These calculated values have been blurred a little, so none is exact.

We consider Sc_Ga or Sc_In at the In₀.₂₅Ga₀.₇₅N/GaN(0001) interface (2.85×10¹⁴ atoms/cm²) (remark: a nearly equal site gives another shift), for which the approximate r2SCAN energy of partitioning from GaN into In₀.₂₅Ga₀.₇₅N is about -0.2 eV.
The approximate HSE06 functional places the energy of transfer from bulk Si₀.₂₅Ge₀.₇₅ to bulk germanium for nitrogen replacing germanium or silicon at the interface between the Ge layer and the Si₀.₂₅Ge₀.₇₅(001) substrate (1.59×10¹⁴ atoms/cm²) (remark: another sort of site lies lower; the alloy is an ordered stand-in) at 0.25 eV.
Going by approximate r2SCAN, the E(impurity in Si₀.₅Ge₀.₅) − E(impurity in Ge) for Si₀.₅Ge₀.₅ on Ge(001) with a substitutional Pb impurity (Ge or Si site) at the interface (1.55×10¹⁴ atoms/cm²) (remark: the alloy is an ordered stand-in) should be -0.1 eV.
For the E(impurity in Si₀.₅Ge₀.₅) − E(impurity in Si) for a substitutional Sb impurity (Ge or Si site) at the Si₀.₅Ge₀.₅-on-Si(001) interface (1.69×10¹⁴ atoms/cm²) (remark: the alloy is an ordered stand-in), the approximate r2SCAN value is about 0.1 eV.
